Estimates for ideal, clean interfaces

Compound, Method, Remark, Work of separation [J/m²]
oP10-CrB4(100) with a cubic TmAu(100) overlayer, estimated r2SCAN+rVV10, -, 4.12
ilmenite-type CaSnO3(01-12) with a hexagonal Ti2GaC(0001) overlayer, estimated r2SCAN+rVV10, this method failed a lab check: work of separation, 3.25